Crystal	Symmetry	Functional	Remark	Result
triclinic MoSe4	P1	ML-r²SCAN+rVV10	-	CBM effective mass 1.0 mₑ
In0.125Ga0.875As/CdS0.5625Se0.4375 on ZnTe(001)	-	ML-HSE06 + spin-orbit coupling	this method failed a lab check	conduction band lineup (CdS0.5625Se0.4375 measured from In0.125Ga0.875As) 0.1 eV